A fitted model's guesses for real and hypothetical materials.

Within ML-r²SCAN+U, a neutral O vacancy in Cr2Sb6P3S9O48 (space group R3) (O-rich) is found to have a defect formation energy of 1.60 eV.

Within ML-r²SCAN+rVV10, As4 Li1 Rb1 Sb2(100) (space group Imma, No. 74) is found to have a surface energy of 0.32 J/m².

Within ML-r2SCAN, B5 Co3(0001) (space group R3̄m, No. 166) is found to have a work function of 5.36 eV.

a-Se-As-Ge (20 at.% As and 9 at.% Ge, balance Se) was studied in ML-r²SCAN+D3 (remark: a learned potential made the glass), where its formation energy equals -0.05 eV/atom.

MgHg(SO4)2 (space group C2/m) was studied in ML-r2SCAN, where its static permittivity equals 8.2.

C3 Hf2 Nb1(0001) (space group P3̄m1, No. 164) was studied in an ML model of the study of adsorption in HSE06 (starting from r²SCAN's structures), where its adsorption energy of OH by HSE06 equals -2.04 eV.

Within ML-r2SCAN, Ca1 N2 Ni1 Sn1(201̄) (space group P2₁/m, No. 11) is found to have a work function of 3.57 eV.

Within ML-RPBE, Fe12 Ge3 Sn1(110) (space group Pm3̄m, No. 221) is found to have an adsorption energy of O by RPBE of -0.49 eV.